Q: What does ML-r2SCAN+rVV10 with HSE06 band edges give for Immm Nb3B4(001) on Pbca PdS2(001) (remark: this method failed a lab check)?
A: The electron barrier is 0.37 eV.

Task: estimate the ML-r2SCAN+U result for MnO4TiY (space group P21).
Answer: bulk modulus 157 GPa

Q: What does ML-r²SCAN give for AuCs3Ge4(0 1 3) (space group Pmmn) (from the bulk band edges)?
A: The ionization potential is 2.41 eV.

Q: What does ML-r2SCAN+rVV10 with HSE06 band edges give for Ir(001) bonded to CaF2(110)?
A: The electron barrier is 4.88 eV.

Task: estimate the ML-r²SCAN result for amorphous Si95La5 oxynitride with 8% N (remark: a learned potential made the glass).
Answer: formation energy -2.76 eV/atom

Q: What does ML-r2SCAN+rVV10 give for TaON(100) with a Mg2PN3(100) overlayer (remark: this method failed a lab check)?
A: The work of separation is 1.70 J/m².

Task: estimate the ML-HSE06 result for a Ge_Ga center in IGZO (ZnInGaO4) (space group Cmcm) (remark: further charges may be stable).
Answer: transition level above valence band (+1/0) 2.73 eV

Task: estimate the ML-r2SCAN with HSE06's shift result for amorphous Ti48Ba26Nb26 oxide (remark: a learned potential made the glass; this method failed a lab check).
Answer: predicted Tauc gap 4.35 eV